Surrogate-model predictions

Calculations on P4/mmm BaNb4O6(100) on Pm-3m BaSnO3(100) with ML-predicted r²SCAN+rVV10 (remark: this method failed a lab check: work of separation) yield a W_sep of 3.5 J/m².
With ML-predicted r²SCAN+rVV10, we obtain for a film of tetragonal Ir3Si(101) on cubic ZrMo2(111) a W_sep of 6 J/m².
Calculations on a film of tetragonal BaNb4O6(100) on hexagonal Hf2S(0001) with ML-predicted r²SCAN+rVV10 yield a W_sep of 3.5 J/m².
Calculations on a film of TaN(10-11) (P-62m) on cubic LaZn(100) with ML-predicted r²SCAN+rVV10 yield a W_sep of 2.7 J/m².
With ML-predicted r²SCAN+rVV10, we obtain for a film of tetragonal CoSn2(100) on cubic Ge(110) (remark: this method failed a lab check: work of separation) a W_sep of 1.4 J/m².
Calculations on a film of cubic Mo3Ge(111) on cubic Fe(110) with ML-predicted r²SCAN+rVV10 yield a W_sep of 4.5 J/m².
With ML-predicted r²SCAN+rVV10, we obtain for a film of tetragonal Y2BiO2(103) on hexagonal Tm(0001) a W_sep of 2.2 J/m².
Calculations on Pm-3m RbGeI3(100) on R-3c Ga2O3(01-12) with ML-predicted r²SCAN+rVV10 yield a W_sep of 0.4 J/m².